This document contains no calculations or measurements, only machine-learned estimates of what each named method would give. Some random noise has been added.

At the ML-predicted DFT (r2SCAN) level, the segregation energy (final minus initial energy as the dopant leaves the semiconductor interior for the best interface site) for substitutional P on the Si site at the plane of contact between Pd2B and Si(001) (remark: an idealized interface) is -0.6 eV.
For a complex of zirconium at an interstitial site and a substitutional zirconium dopant in germanium (Ge), the E_bind (energy cost of separating the pair) for neutral pair from neutral constituents expected from ML-predicted hybrid DFT (HSE06) is about 1.9 eV.
[ML-predicted r²SCAN+rVV10] The work of separation for Ti2N(101) covered first with 5.3 S atoms per square nanometre and then with Ag(111) (remark: this method has passed no lab check, and failed one on pairs that react) is 1.1 J/m².
When the ZrSi/Ge(111) heterointerface hosting substitutional Ga on the Ge site (remark: an idealized interface) is treated with ML-predicted DFT (r2SCAN), the segregation energy is -0.7 eV.
The ML-predicted hybrid DFT (HSE06) functional places the full dissociation energy (cost of separating the cluster into a vacancy and individual dopants, all neutral) for a monovacancy with one Se and one As substituted in its first shell in diamond cubic silicon at 4.66 eV.
The ML-predicted hybrid DFT (HSE06) data give the binding energy (positive if they attract) (between neutral defects) for Zr in an interstitial position adjacent to Pt in an interstitial position in zinc-blende SiGe (F-43m, ordered alloy) as about 1.2 eV.
Q: What is the ML-predicted r²SCAN+rVV10 relaxed work of separation (impurity left on the energetically preferred surface) for the Sb(0001)/B-terminated HfB2(0001) boundary decorated with F at a dose of 2.9e14 cm^-2 (remark: this method has passed no lab check, and failed one on pairs that react)? A: about 0.9 J/m².
The entry for an overlayer of Ag(001) on CaF2(111) with a sheet density of 1.2e15 N atoms per cm² at the buried interface (remark: not checked against measurements) records the ML-predicted DFT (r2SCAN) interfacial work of separation (both surfaces relaxed, impurity retained by the one that binds it more strongly) as 0.0 J/m².
Method: ML-predicted hybrid DFT (HSE06); property: binding energy for neutral pair from neutral constituents (positive if bound); structure: a carbon–nickel defect pair (C<sub>i</sub>–Ni<sub>i</sub>) in Si; value: about 1.29 eV.
ML-predicted DFT (r2SCAN) predicts the relaxed separation energy per unit area for a film of W(110) on TiN(001) with 4.7 atoms of B per square nanometre at the interface (remark: not checked against measurements) to be about 2.2 J/m².
Within ML-predicted hybrid DFT (HSE06), the binding energy of the complex (positive means attraction) for neutral defects for the Cl_i–Fe_i center in CuAu-type In0.5Ga0.5As (an ordered alloy) comes to 0.3 eV.
